Estimates only: a machine-learned model predicted what each named method would give, and no value below is a calculation or measurement. Some random noise has been added.

The predicted interfacial work of separation (both surfaces relaxed, impurity retained by the one that binds it more strongly) for the interface between K(110) and Ni<sub>2</sub>Si(100) containing 2/3 ML of F (remark: not checked against measurements), using estimated DFT-r2SCAN, is 1.0 J m⁻².
What does estimated DFT-r2SCAN give for the work of adhesion (energy per area to part the interface into relaxed surfaces, leaving the impurity where the energy is lower) of the interface between Sb(0001) and Mo-ended SrMoO<sub>3</sub>(001) containing 3.2 atoms/nm² of B (remark: not checked against measurements)? about 0.6 J m⁻².
Going by estimated DFT-HSE06, the binding energy for neutral pair from neutral constituents (isolated defects minus complex) for the bismuth–boron complex (Bi_{As}–B_{i}) in CuAu-I ordered GaInAs2 (P-4m2, an ordered alloy) should be 0.2 eV.
The entry for an In–Li defect pair (InSi–LiSi) in zinc-blende Si₀.₅Ge₀.₅ (F-43m, No. 216, an ordered alloy) records the estimated DFT-HSE06 binding energy Eb (positive if bound) for neutral defects as 0.27 eV.
The interfacial dopant segregation energy for one Ag atom in an interstitial position at the Ge(110) face beneath a layer of Ir<sub>2</sub>Si (remark: an idealized interface), according to estimated DFT-r2SCAN, is -2.1 eV.
At the estimated DFT-r2SCAN level, the interfacial work of separation for the Pt(001)/Pd-ended PdCoO<sub>2</sub>(0001) junction incorporating N at 6.1 atoms per nm² (remark: not checked against measurements) is 2.73 J m⁻².
With estimated DFT-r2SCAN, the separation energy per unit area (after relaxation, impurity kept on the side that minimizes the energy) for Ta-ended TaB<sub>2</sub>(0001) covered first with F at a dose of 1.0e15 cm^-2 and then with Ag(111) (remark: not checked against measurements) is about 0.2 J m⁻².
Result for the Be_{Ti}–La_{Ti} pair in tetragonal strontium titanate, estimated DFT-HSE06 level, pair binding energy (neutral pair from neutral constituents, > 0 is attractive): 0.0 eV.
The estimated DFT-HSE06 data give the Eb (isolated defects minus complex) for neutral pair from neutral constituents for Y on B's site next to interstitial W in h-BN (P63/mmc) as 1.1 eV.
For the relaxed adhesion energy (work per area to split the interface, minimized over which surface keeps the impurity) for Mg(0001) bonded to YSi(010) with O at a dose of 1.2e15 cm^-2 in between (remark: not checked against measurements), the estimated DFT-r2SCAN value is 1.56 J m⁻².
According to estimated DFT-HSE06, the pair binding energy (neutral defects, > 0 is attractive) for an aluminum–niobium defect pair (Al_{Ge}–Nb_{i}) in zinc-blende SiGe (F-43m, #216, ordered alloy phase) equals 1.78 eV.
The short answer is that the estimated DFT-r2SCAN relaxed film-substrate work of separation for the NiAl(110)/YB<sub>2</sub>(10-11) stack with 0.38 ML of Cl between the layers (remark: not checked against measurements) is 0.22 J m⁻².
For the interface between Pd(111) and polar orthorhombic hafnia-structured ZrO<sub>2</sub>(210) containing 5.2 atoms/nm² of B (remark: this method failed a lab check: a work of adhesion's change between two substrates), estimated r2SCAN+rVV10 gives the relaxed work of adhesion as about 1.5 J m⁻².
We report the estimated DFT-HSE06 binding energy (positive if they attract) (between neutral defects) for Ca on Si's site next to interstitial Ti in diamond cubic Si (Fd-3m) as 2.52 eV.
Estimated DFT-HSE06 pairing energy (positive means attraction) for neutral defects for the Ba–Ru complex (Ba(Si)–Ru(i)) in elemental silicon-I: 3.09 eV.
Estimated DFT-HSE06 predicts the E$_{bind}$ (neutral defects, positive = bound) for silicon-site yttrium neighboring silicon-site magnesium in zinc blende SiGe (F$\bar{4}$3m, ordered alloy) to be about 0.6 eV.
The table lists the estimated DFT-HSE06 binding energy for neutral pair from neutral constituents (positive = bound) for the Pd-Fe pair (Pd$_\text{i}$–Fe$_\text{Si}$) in zinc-blende Si$_{0.5}$Ge$_{0.5}$ (F$\bar{4}$3m, compositionally ordered alloy) as 1.8 eV.
